Learned estimates of DFT results

amorphous Si$_{0.89}$B$_{0.11}$O$_{1.013}$N$_{0.621}$
functional: ML-r2SCAN+rVV10
remark: a learned potential made the glass
mass density: 2.5 g/cm³

amorphous Co$_{61}$Ta$_{16}$P$_{23}$
functional: ML-DFT (r2SCAN)
remark: a learned potential made the glass
mass density: 10.1 g/cm³

amorphous Pb61Al39 oxide
functional: ML-r2SCAN+rVV10
remark: a learned potential made the glass
mass density: 6.8 g/cm³

amorphous Al48Si25Nb23In4 oxynitride with 36% N
functional: ML-r2SCAN+rVV10
remark: a learned potential made the glass
mass density: 3.8 g/cm³

amorphous Hf37Ta34Zr29 oxide
functional: ML-r2SCAN+rVV10
remark: a learned potential made the glass
mass density: 7.8 g/cm³

amorphous (ZnO)$_{0.649}$(In$_2$O$_3$)$_{0.203}$(Ga$_2$O$_3$)$_{0.149}$
functional: ML-r2SCAN+rVV10
remark: a learned potential made the glass
mass density: 5.9 g/cm³

amorphous 74.3SiO$_2$·9.3Na$_2$O·16.4GeO$_2$
functional: ML-r2SCAN+rVV10
remark: a learned potential made the glass
mass density: 2.6 g/cm³

amorphous 95.8ZrO$_2$·2.6Al$_2$O$_3$·1.6La$_2$O$_3$
functional: ML-r2SCAN+rVV10
remark: a learned potential made the glass
mass density: 5.5 g/cm³

amorphous Al$_{0.43}$Ca$_{0.29}$B$_{0.28}$O$_{1.218}$N$_{0.092}$
functional: ML-r2SCAN+rVV10
remark: a learned potential made the glass
mass density: 2.8 g/cm³

amorphous Ba29S62Te9
functional: ML-r2SCAN+rVV10
remark: a learned potential made the glass
mass density: 4.3 g/cm³

amorphous Ga$_{22}$Sb$_{20}$Te$_{58}$
functional: ML-r2SCAN+rVV10
remark: a learned potential made the glass
mass density: 5.6 g/cm³

amorphous Ge49Sb13Te31Se7
functional: ML-r2SCAN+rVV10
remark: a learned potential made the glass
mass density: 5.5 g/cm³

amorphous Al$_{35}$In$_{11}$Te$_{54}$
functional: ML-r2SCAN+rVV10
remark: a learned potential made the glass
mass density: 4.8 g/cm³

amorphous Ge$_{15}$As$_{25}$Sb$_{35}$Te$_{25}$
functional: ML-r2SCAN+rVV10
remark: a learned potential made the glass
mass density: 5.7 g/cm³

amorphous Si84W16 oxide
functional: ML-r2SCAN+rVV10
remark: a learned potential made the glass
mass density: 3.0 g/cm³

amorphous 37.9Ta$_2$O$_5$·62.1ZrO$_2$
functional: ML-r2SCAN+rVV10
remark: a learned potential made the glass
mass density: 6.9 g/cm³

amorphous 29Ta$_2$O$_5$·47.7GeO$_2$·23.2HfO$_2$
functional: ML-r2SCAN+rVV10
remark: a learned potential made the glass
mass density: 6.5 g/cm³

amorphous Fe$_{65}$Ta$_{18}$B$_5$C$_{12}$
functional: ML-DFT (r2SCAN)
remark: a learned potential made the glass
mass density: 9.9 g/cm³

amorphous Co$_{83}$Al$_{10}$Ti$_2$Si$_5$
functional: ML-DFT (r2SCAN)
remark: a learned potential made the glass
mass density: 7.9 g/cm³

amorphous La55P37Nb8 oxide
functional: ML-r2SCAN+rVV10
remark: a learned potential made the glass
mass density: 5.0 g/cm³

amorphous In$_9$Sb$_{29}$Te$_{62}$
functional: ML-r2SCAN+rVV10
remark: a learned potential made the glass
mass density: 5.8 g/cm³

amorphous 59.8SiO$_2$·31.5BaO·8.7B$_2$O$_3$
functional: ML-r2SCAN+rVV10
remark: a learned potential made the glass
mass density: 3.4 g/cm³

amorphous Sn$_{34}$S$_{66}$
functional: ML-r2SCAN+rVV10
remark: a learned potential made the glass
mass density: 3.9 g/cm³

amorphous Si$_{0.75}$Ti$_{0.25}$O$_{0.412}$N$_{1.059}$
functional: ML-r2SCAN+rVV10
remark: a learned potential made the glass
mass density: 3.2 g/cm³

amorphous Al$_{0.72}$Sr$_{0.28}$O$_{0.812}$N$_{0.365}$
functional: ML-r2SCAN+rVV10
remark: a learned potential made the glass
mass density: 3.5 g/cm³

amorphous 70.2SnO$_2$·17La$_2$O$_3$·12.9ZrO$_2$
functional: ML-r2SCAN+rVV10
remark: a learned potential made the glass
mass density: 6.3 g/cm³

amorphous 44.4Al$_2$O$_3$·26.5Ta$_2$O$_5$·29.1TeO$_2$
functional: ML-r2SCAN+rVV10
remark: a learned potential made the glass
mass density: 5.4 g/cm³

amorphous 24.2La$_2$O$_3$·47.2SiO$_2$·28.6ZrO$_2$
functional: ML-r2SCAN+rVV10
remark: a learned potential made the glass
mass density: 4.8 g/cm³

amorphous As$_{30}$Sb$_{38}$Se$_{32}$
functional: ML-r2SCAN+rVV10
remark: a learned potential made the glass
mass density: 5.4 g/cm³

amorphous Hf$_{0.55}$Ti$_{0.45}$O$_{1.556}$N$_{0.296}$
functional: ML-r2SCAN+rVV10
remark: a learned potential made the glass
mass density: 7.3 g/cm³

amorphous 52.2SnO$_2$·24.2In$_2$O$_3$·16.1ZnO·7.5HfO$_2$
functional: ML-r2SCAN+rVV10
remark: a learned potential made the glass
mass density: 6.8 g/cm³

amorphous Zr44Ti39Ge17 oxide
functional: ML-r2SCAN+rVV10
remark: a learned potential made the glass
mass density: 4.7 g/cm³